Surrogate-model predictions for known or invented materials (not simulated directly).

rhombohedral KScO2 [R-3m, no. 166] by ML-DFT-r2SCAN -> electronic dielectric permittivity εel (r2SCAN meta-GGA) 3.62
orthorhombic Na2MgSe2 [Pbam, no. 55] by ML-r2SCAN and r2SCAN+rVV10 -> ε_inf 3.96
orthorhombic V5O6(BO3) [Cmc2_1, no. 36] by ML-HSE06, on the structure from r2SCAN+U -> ε_inf 4.78
trigonal BaCaO2 [P3_121, no. 152] by ML-DFT-r2SCAN -> ε_inf 3.47
CaSn(SbO3)2 [R-3] by ML-DFT-r2SCAN -> electronic dielectric permittivity εel (r2SCAN meta-GGA) 4.09
hexagonal Be3Al2Sn6O18 [P6/mcc, no. 192] by ML-DFT-HSE06 -> ε_inf 3.45
monoclinic KS3H8 [P2_1/m, no. 11] by ML-DFT-HSE06 -> ε_inf 2.64
cubic tristrontium tungstate [Fm-3m, no. 225] by ML-DFT-HSE06 -> ε_inf 3.60
tetragonal MnNiO2 [I4_1/amd, no. 141] by ML-DFT-HSE06 -> ε_inf 5.10
rhombohedral LiSr3TaO6 [R-3c, no. 167] by ML-r2SCAN+U and HSE06 -> ε_inf 3.53
orthorhombic Bi2Ti2Se7 [Ima2, no. 46] by ML-HSE06, on the structure from r2SCAN+rVV10 -> optical dielectric constant ε∞ calculated with HSE06 14.2
MoO(SO4) [P4/n] by ML-DFT-HSE06 -> ε_inf 4.10